Estimated by a model fitted to DFT

ML-predicted r²SCAN+rVV10 run on cubic SrSe(100) covered by α-Ti₃AlC₂(0001) (remark: this method failed a lab check: work of separation) finished: W_sep = 1.26 J/m²
ML-predicted r²SCAN+rVV10 run on fcc Al(100) covered by cubic LuMg(110) finished: W_sep = 2.41 J/m²
ML-predicted r²SCAN+rVV10 run on rhombohedral PdCoO₂(011̄5) covered by hexagonal Ta₂GaC(0001) finished: W_sep = 4.49 J/m²
ML-predicted r²SCAN+rVV10 run on Immm Ti3B4(001) on Fm-3m PtIn2(111) finished: W_sep = 2.19 J/m²
ML-predicted r²SCAN+rVV10 run on orthorhombic SrCaSi(001) covered by cubic BaMoO₃(100) (remark: this method failed a lab check: work of separation) finished: W_sep = 2.32 J/m²
ML-predicted r²SCAN+rVV10 run on P63/mmc Pt2B(0001) on Fm-3m LiI(100) (remark: this method failed a lab check: work of separation) finished: W_sep = 0.84 J/m²
ML-predicted r²SCAN+rVV10 run on tetragonal AgIn₅Se₈(001) covered by tetragonal BaSrTi₂O₆(110) [perovskite (100)] finished: W_sep = 0.63 J/m²
ML-predicted r²SCAN+rVV10 run on cubic Ba₃SnO(110) covered by C49 ZrSi₂(001) finished: W_sep = 1.21 J/m²